- K3(HSeO4)(SeO4) (P21/m), (100) surface plane, from the bulk band edges: ML-hybrid DFT (HSE06) ionisation energy 7.1 eV
- Sc2(HPO3)3 (10-10) surface (P63/m), from the bulk band edges: ML-hybrid DFT (HSE06) ionisation energy 8.6 eV
- InAlSe3S2 (111) surface (Cc), from the bulk band edges: ML-DFT (r2SCAN) ionisation energy 6.0 eV
- SrNd2O4 (Cmcm), (111) surface, from the bulk band edges: ML-hybrid DFT (HSE06) (remark: 4f levels left out) ionisation energy 5.5 eV